Task: estimate the ML model of a dielectric-dependent hybrid+SOC result for the β-Al0.75In0.25GaO3/β-Al0.5In0.5GaO3 heterojunction, pseudomorphic on β-Ga2O3(001) (remark: this method failed a lab check).
Answer: electron barrier from the first layer into the second -0.47 eV

Task: estimate the ML model of a dielectric-dependent hybrid+SOC result for the Sr0.5Pb0.5Zr0.25Ge0.75O3/PbZr0.25Sn0.75O3 heterojunction, pseudomorphic on KNbO3(001) (remark: this method failed a lab check).
Answer: electron barrier from the first layer into the second -0.34 eV

Task: estimate the ML model of a dielectric-dependent hybrid+SOC result for PbTiO3/YInO3 on KTa0.25Nb0.75O3(001) (remark: this method failed a lab check).
Answer: electron barrier from the first layer into the second 1.49 eV

Q: What does an ML model of a dielectric-dependent hybrid+SOC give for the Sr0.5Pb0.5TiO3/Sr0.5Pb0.5Zr0.75Sn0.25O3 heterojunction, pseudomorphic on SrTiO3(001) (remark: this method failed a lab check)?
A: The electron barrier from the first layer into the second is 1.37 eV.

Q: What does an ML model of a dielectric-dependent hybrid+SOC give for CaHfO3/KTa0.25Sb0.75O3 on SrTiO3(001) (remark: this method failed a lab check)?
A: The electron barrier from the first layer into the second is -3.65 eV.

Task: estimate the ML model of a dielectric-dependent hybrid+SOC result for the YInO3/PbSnO3 heterojunction, pseudomorphic on PbSn0.5Ti0.5O3(001) (remark: this method failed a lab check).
Answer: electron barrier from the first layer into the second -1.28 eV

Q: What does an ML model of a dielectric-dependent hybrid+SOC give for the La0.5Bi0.5ScO3/CaZrO3 heterojunction, pseudomorphic on CaZrO3(001) (remark: this method failed a lab check)?
A: The electron barrier from the first layer into the second is 1.20 eV.

Q: What does an ML model of a dielectric-dependent hybrid+SOC give for the LaInO3/PbSn0.75Ti0.25O3 heterojunction, pseudomorphic on Sr0.5Pb0.5SnO3(001) (remark: this method failed a lab check)?
A: The electron barrier from the first layer into the second is -0.98 eV.